Learned estimates of DFT results for possibly hypothetical materials (not simulated directly).

A Li substitutional on Zn in ordered ZnTe$_{0.75}$Se$_{0.25}$ (P-43m, No. 215) was studied in ML-r2SCAN+rVV10 with HSE06 band edges (remark: further charges may be stable), where its (0/1-) charge transition level above the VBM equals 0.07 eV. Within ML-r2SCAN with HSE06 band edges, S on Mg's site in Mg5SeS4 (I-4m2) (remark: further charges may be stable) is found to have a (0/1-) charge transition level above the VBM of 2.35 eV. Within ML-hybrid DFT (HSE06), interstitial F in Ag$_3$InF$_6$ (P4$_2$/mcm, No. 132) (remark: further charges may be stable) is found to have a (0/1-) charge transition level above the VBM of 0.71 eV. Within ML-r2SCAN with HSE06 band edges, C on O's site in K3Cu3BiO7 (R-3m) (remark: further charges may be stable) is found to have a (0/1-) charge transition level above the VBM of 1.84 eV.